These calculated values have been blurred a little, so none is exact

When a Sr atom occupying a Hf site next to the O vacancy in HfO2 [Pca21] is calculated with approximate HSE06, the energy of the 0/-1 transition above the valence band top is 3.91 eV.